A fitted model's guesses for real and hypothetical materials (not calculations).

ML-r2SCAN predicts that tetragonal Zn4MgSe5 (I-4, #82) (T/K = 300) has a phonon frequency below which 50% of the heat is carried of 39 cm-1. ML-r²SCAN+SOC gives tetragonal HfBa2Se4 (I4/mmm, #139) a r2SCAN gap with SOC of 0.7 eV. ML-r2SCAN gives tetragonal GaPd5Mn (P4/mmm, #123) an interband part of Im ε(ω) at a photon energy of 1.25 eV of 22. ML-r2SCAN predicts that tetragonal Pd8BaAs4 (I4/m, #87) has an interband part of Im ε(ω) at a photon energy of 1 eV of 39. ML-r2SCAN predicts that Y6Sn4Ge8Rh (C2) has a DOS at the Fermi level of 0.42 per eV per atom. ML-r2SCAN predicts that KFrHfS3 (P21/m) has an atomic volume of 30 Å³/atom. ML-r2SCAN predicts that orthorhombic NiAu6Ge (Imm2, #44) has a formation energy per atom including spin-orbit coupling of 0.1 eV atom⁻¹. ML-r²SCAN+rVV10 predicts that I-42d MgSiAs2(101) on Cmce LaOS(110) has a smallest cross-interface atomic separation of 2.0 Å. ML-r²SCAN+U predicts that rhombohedral W3Fe2O12 (R-3, #148) has a DOS-weighted average phonon frequency ω_av of 381 cm-1. ML-r2SCAN gives orthorhombic Ni2ZnH3 (Cmce, #64) a largest principal plasma frequency of 4.8 eV. ML-r²SCAN+U gives orthorhombic Mn2MgF6 (Pnnm, #58) a bandwidth of spin-wave excitations of 4 meV. ML-r2SCAN gives Ti4B2Mo5 (P2/m) a max. atomic-sphere spin moment m_s of 0.4 Bohr magnetons. ML-r2SCAN gives Na3Li3Re2S7 (P-1) an energy separation between the two lowest conduction bands of 0.1 eV. ML-r2SCAN predicts that monoclinic Sc6Y2Sr3Si4O23 (C2/m, #12) has a phonon free energy F_ph(50 K) of 75 meV/atom. ML-r2SCAN predicts that monoclinic Sr2CaSb6Pd7Pt14 (Pm, #6) has a reflectance dip wavelength of 519 nm. ML-r2SCAN gives orthorhombic PdMg2Sc3 (Cmmm, #65) a cohesive energy of 3.6 eV atom⁻¹. ML-r²SCAN+rVV10 predicts that tetragonal Sn2AgTe4 (P-42m, #111) has a reflectance at a wavelength of 650 nm of 31 %. ML-r2SCAN gives Zr3Ir2PdZnSi2 (Amm2) a ρ × λ (best axis) of 10 ×10⁻¹⁶ Ω m². ML-r²SCAN+U and HSE06 gives monoclinic AgNiS2O8 (C2/m, #12) an elastic stiffness constant C12 of 33 GPa. ML-r2SCAN gives hexagonal AlSbO2 (P63/mmc, #194) a largest principal plasma frequency of 7.0 eV. ML-r2SCAN predicts that cubic Hf2CaSr2O7 (P23, #195) has a pressure derivative of the band gap of 16 meV/GPa. ML-r2SCAN predicts that orthorhombic V4CuO11 (Cmcm, #63) has a cohesive energy of 5.6 eV atom⁻¹. ML-r²SCAN+rVV10 predicts that monoclinic LaBa3S4 (P2/c, #13) has an interband part of Im ε(ω) at a photon energy of 1.5 eV of 0.35. ML-HSE06 predicts that the (11-3) surface of CdBeS2 (Cm) (from the bulk band edges) has a conduction band minimum below the vacuum level of 3.3 eV.